GaAs1−xPx (x = 0.0625)/Cd0.0625Mg0.9375S0.6875Se0.3125 heterostructure (substrate: Ge(110)) by ML-HSE06 with spin–orbit coupling (remark: this method failed a lab check) → CBM of Cd0.0625Mg0.9375S0.6875Se0.3125 relative to GaAs0.9375P0.0625 0.3 eV
GaAs1−xPx (x = 0.75)/Al0.6875Ga0.3125As0.6875Sb0.3125 heterostructure (substrate: Si(001)) by ML-HSE06 with spin–orbit coupling (remark: this method failed a lab check) → CBM of Al0.6875Ga0.3125As0.6875Sb0.3125 relative to GaAs0.25P0.75 -0.2 eV